Estimates for ideal, clean interfaces

orthorhombic BaPd(010) on top of α-Ga(100) by ML-estimated r2SCAN+rVV10 → separation work 1.27 J m⁻²
cubic HfC(100) on top of tetragonal SnO2(100) by ML-estimated r2SCAN+rVV10 (remark: this method failed a lab check: work of separation) → separation work 1.78 J m⁻²
hexagonal Ti2AlC(0001) on top of hexagonal MoS2(0001) by ML-estimated r2SCAN+rVV10 (remark: this method failed a lab check: work of separation) → separation work 3.19 J m⁻²
L12 HfIr3(111) on top of rhombohedral NaBiO3(0001) by ML-estimated r2SCAN+rVV10 (remark: this method failed a lab check: work of separation) → separation work 3.82 J m⁻²
tetragonal Mo3B2(100) on top of AuCu3-type TmIn3(110) by ML-estimated r2SCAN+rVV10 → separation work 3.16 J m⁻²
vacancy-ordered double perovskite Cs2ZrCl6(100) on top of rock-salt NaI(100) by ML-estimated r2SCAN+rVV10 → separation work 0.14 J m⁻²
oP10-CrB4(001) on top of monoclinic Pt3Si(110) by ML-estimated r2SCAN+rVV10 → separation work 3.85 J m⁻²
B2 TbMg(111) on top of tetragonal TiGa3(001) by ML-estimated r2SCAN+rVV10 → separation work 2.67 J m⁻²
orthorhombic Na2PtO2(010) on top of tetragonal ZnF2(100) by ML-estimated r2SCAN+rVV10 → separation work 1.09 J m⁻²
trigonal HfTe2(0001) on top of monoclinic Al2O3(100) by ML-estimated r2SCAN+rVV10 (remark: this method failed a lab check: work of separation) → separation work 0.29 J m⁻²
tetragonal TaO2(101) on top of β′-NbRu(111) by ML-estimated r2SCAN+rVV10 → separation work 3.08 J m⁻²
orthorhombic BaPd(111) on top of fcc Pd(110) by ML-estimated r2SCAN+rVV10 → separation work 2.84 J m⁻²
cubic GaAs(110) on top of orthorhombic CaTiO3(010) by ML-estimated r2SCAN+rVV10 → separation work 0.48 J m⁻²
α-V2C(110) on top of hexagonal Ti(0001) by ML-estimated r2SCAN+rVV10 → separation work 5.07 J m⁻²
orthorhombic Sr2SnS4(010) on top of sulvanite-type Cu3TaTe4(110) by ML-estimated r2SCAN+rVV10 → separation work 0.63 J m⁻²
bcc Ta(110) on top of orthorhombic Zr2Se(110) by ML-estimated r2SCAN+rVV10 → separation work 3.06 J m⁻²